trigonal Pb3Se2S (space group #150), pair of Se_Pb and Pb_Se antisite defects, charge: 0 by ML-r2SCAN+rVV10 => site-exchange energy for two neighboring atoms 3.38 eV
Mg5Pt6Cu (space group Immm), Cu and Mg on each other's sites, charge: 0 by ML-r²SCAN => site-exchange energy for two neighboring atoms 0.28 eV
V6Ni (space group C2/c), Ni and V on each other's sites, charge: 0 by ML-r²SCAN => site-exchange energy for two neighboring atoms 0.33 eV
ZrNi4Ga (space group F-43m), Ga and Zr on each other's sites, charge: 0 by ML-r²SCAN => site-exchange energy for two neighboring atoms 0.88 eV
tetragonal Ce9S2 (space group #141), pair of S_Ce and Ce_S antisite defects, charge: 0 by ML-r²SCAN => site-exchange energy for two neighboring atoms 2.36 eV
monoclinic Ba3BIr2O9 (space group #15), pair of Ba_B and B_Ba antisite defects, charge: 0 by ML-r²SCAN => site-exchange energy for two neighboring atoms 5.41 eV
orthorhombic BaInNb2N5 (space group #19), pair of In_Nb and Nb_In antisite defects, charge: 0 by ML-r²SCAN => site-exchange energy for two neighboring atoms 1.74 eV
tetragonal CaAc2Cu2O6 (space group #139), pair of Ca_Ac and Ac_Ca antisite defects, charge: 0 by ML-r²SCAN => site-exchange energy for two neighboring atoms 0.78 eV
Cd2GeSe4 (space group I-42m), Ge and Se on each other's sites, charge: 0 by ML-r2SCAN+rVV10 => site-exchange energy for two neighboring atoms 3.76 eV
tetragonal MoAlMn (space group #129), pair of Al_Mo and Mo_Al antisite defects, charge: 0 by ML-r²SCAN => site-exchange energy for two neighboring atoms 0.96 eV
triclinic C6H8ClN3O5 (space group #2), pair of O_C and C_O antisite defects, charge: 0 by ML-r²SCAN => site-exchange energy for two neighboring atoms 0.49 eV
monoclinic Zn3Be2S5 (space group #8), pair of Be_Zn and Zn_Be antisite defects, charge: 0 by ML-r²SCAN => site-exchange energy for two neighboring atoms -0.07 eV
rhombohedral Y7Mo7O30 (space group #148), pair of Y_Mo and Mo_Y antisite defects, charge: 0 by ML-r2SCAN+U => site-exchange energy for two neighboring atoms 2.59 eV
tetragonal BaIr4Ge6 (space group #121), pair of Ba_Ge and Ge_Ba antisite defects, charge: 0 by ML-r²SCAN => site-exchange energy for two neighboring atoms 4.50 eV
YGaS3 (space group Ama2), Ga and Y on each other's sites, charge: 0 by ML-r2SCAN+rVV10 => site-exchange energy for two neighboring atoms 1.39 eV
rhombohedral ordered Mg0.5Cd0.5S (space group #160), pair of Cd_Mg and Mg_Cd antisite defects, charge: 0 by ML-r2SCAN+rVV10 => site-exchange energy for two neighboring atoms -0.08 eV
orthorhombic CaZnO2 (space group #62), pair of Ca_Zn and Zn_Ca antisite defects, charge: 0 by ML-r²SCAN => site-exchange energy for two neighboring atoms 1.43 eV
triclinic Cu2ZnSnSe3S (space group #1), pair of Sn_Se and Se_Sn antisite defects, charge: 0 by ML-r²SCAN => site-exchange energy for two neighboring atoms 2.92 eV
hexagonal CoNiTe6 (space group #185), pair of Co_Te and Te_Co antisite defects, charge: 0 by ML-r²SCAN => site-exchange energy for two neighboring atoms 2.73 eV
monoclinic TiO(NO3)2 (space group #5), pair of Ti_N and N_Ti antisite defects, charge: 0 by ML-r²SCAN => site-exchange energy for two neighboring atoms 2.78 eV
tetragonal HfFe2 (space group #139), pair of Hf_Fe and Fe_Hf antisite defects, charge: 0 by ML-r²SCAN => site-exchange energy for two neighboring atoms 1.52 eV
rhombohedral Fe3Ni13 (space group #161), pair of Ni_Fe and Fe_Ni antisite defects, charge: 0 by ML-r²SCAN => site-exchange energy for two neighboring atoms -0.05 eV
SrZn2As2 (space group I4/mmm), As and Zn on each other's sites, charge: 0 by ML-r²SCAN => site-exchange energy for two neighboring atoms 3.12 eV
orthorhombic Al16In3W (space group #16), pair of Al_In and In_Al antisite defects, charge: 0 by ML-r²SCAN => site-exchange energy for two neighboring atoms -0.10 eV
monoclinic BiGa3S6 (space group #11), pair of Bi_Ga and Ga_Bi antisite defects, charge: 0 by ML-r2SCAN+rVV10 => site-exchange energy for two neighboring atoms 1.35 eV
FeSn2Ge (space group P42/mnm), Ge and Fe on each other's sites, charge: 0 by ML-r²SCAN => site-exchange energy for two neighboring atoms 1.84 eV
orthorhombic SrCaLu2O5 (space group #63), pair of Sr_Ca and Ca_Sr antisite defects, charge: 0 by ML-r²SCAN => site-exchange energy for two neighboring atoms 0.24 eV
tetragonal Ag2S2O7 (space group #111), pair of Ag_S and S_Ag antisite defects, charge: 0 by ML-r²SCAN => site-exchange energy for two neighboring atoms 4.46 eV
orthorhombic Sr4Ca2Mo2SO15 (space group #62), pair of Sr_Mo and Mo_Sr antisite defects, charge: 0 by ML-r²SCAN => site-exchange energy for two neighboring atoms 5.09 eV
Ni3Cr4 (space group R-3m), Ni and Cr on each other's sites, charge: 0 by ML-r²SCAN => site-exchange energy for two neighboring atoms 0.10 eV
tetragonal TaRu2Pt (space group #123), pair of Pt_Ru and Ru_Pt antisite defects, charge: 0 by ML-r²SCAN => site-exchange energy for two neighboring atoms 0.39 eV
trigonal TaWHf4 (space group #164), pair of Ta_W and W_Ta antisite defects, charge: 0 by ML-r²SCAN => site-exchange energy for two neighboring atoms -0.19 eV